ML estimates for real and hypothetical materials (not first-principles results)

[ML-r²SCAN+rVV10 with HSE06 band edges] BaCuScS2Se in Cmcm, orthorhombic, Br_Se, under the most favorable growth conditions for the defect (remark: further charges may be stable): formation energy with the Fermi level at midgap = 0.51 eV
[ML-HSE06] NaKS in Pnma: predicted energy band gap = 3.67 eV
[ML-r2SCAN] Ge23S20Sb8Te49 glass (remark: a learned potential made the glass): εs = 21.8
[ML-LDA] FeAl2Ge(10-12) surface in P63/mmc, hexagonal: surface energy σ = 1.47 J/m^2
[ML-r²SCAN+rVV10 with HSE06 band edges] yttrium scandate (001)/zinc-blende boron nitride (110) interface: Ev(YScO3) - Ev(BN) = -1.38 eV
[ML-r²SCAN on a learned potential's paths] Cu3C in P-4m2, tetragonal, vacancy-mediated Cu self-diffusion, path: the easiest: migration energy = 0.55 eV
[ML-r2SCAN] ordered Ti0.75Hf0.25O2(111) surface in P4122, tetragonal: surface energy σ = 1.02 J/m^2
[ML-r2SCAN] Sc14CoCuAu8 in P-1, triclinic: heat of formation = -0.63 eV atom⁻¹
[ML-r2SCAN] Y2ZnCo8SiNi2 in R-3m: B0 = 148 GPa
[ML-RPBE] dinickel germanide(10-10) surface in P-62m, hexagonal: DFT (RPBE) adsorption energy for S* = -1.31 eV
[ML-r²SCAN+rVV10 with HSE06 band edges] F-43m SiGe(110) on P42/nmc HfO2(001), fit 2: Ev(SiGe) - Ev(HfO2) = 4.70 eV
[ML-r2SCAN] niobium pentoxide in Pmmn, orthorhombic, V_O×, at the O-rich extreme: defect formation enthalpy ΔHf = 4.30 eV
[ML-HSE06 with spin–orbit coupling] AlAs/In0.0625Al0.9375As on Si0.6875Ge0.3125(001) (remark: this method failed a lab check): Ec(In0.0625Al0.9375As) - Ec(AlAs) = 0.03 eV
[ML-HSE06 with spin–orbit coupling] junction between GaP0.125As0.875 and Al0.8125Ga0.1875As0.5P0.5, (001) orientation, at the in-plane lattice constant of GaAs (remark: this method failed a lab check): Ev(GaAs0.875P0.125) - Ev(Al0.8125Ga0.1875As0.5P0.5) = 0.60 eV
[ML-r2SCAN] Ga0.55Zn0.41Sn0.04O1.315 glass (remark: a learned potential made the glass): εs = 12.1
[ML-r²SCAN+rVV10 with HSE06 band edges] tantalum carbide (100) contact to rubidium germanium iodide (100) (remark: this method failed a lab check): Schottky barrier height for electrons = 0.21 eV